Neither calculated nor measured, every value below is a machine-learned model's estimate of what the named method would find. Some random noise has been added.

The ML-estimated HSE06 data give the neutral-pair binding energy for a single Co atom replacing Sn and substitutional Nb on the Sn site side by side in SnO2 as 2.1 eV.
The predicted interfacial work of separation (both surfaces relaxed, impurity retained by the one that binds it more strongly) for a layer of Rh(001) on a substrate of La2SiO5(-101) (X1 oxyorthosilicate structure) with 9.0e14 S atoms per square centimetre sandwiched between them (remark: not checked against measurements), using ML-estimated r2SCAN, is 0.1 J/m2.
For a system consisting of an interstitial Cr atom placed at the TaGe2 (CrSi2 type)-on-Si(110) interface (remark: an idealized interface), the ML-estimated r2SCAN dopant segregation energy (best interface site relative to the semiconductor interior, negative if the interface is preferred) is -1.4 eV.
This section concerns the nearest-neighbour configuration of Ca substituting for Si and Au at an interstitial site in SiGe (F-43m), whose association energy (energy released on pairing, with all species neutral) in ML-estimated HSE06 is about 2.6 eV.
With the ML-estimated r2SCAN functional, the bulk-to-interface segregation energy for one In atom in place of a host Si atom sitting between the Pt film and the Si(111) surface (remark: an idealized interface) works out to -2.07 eV.
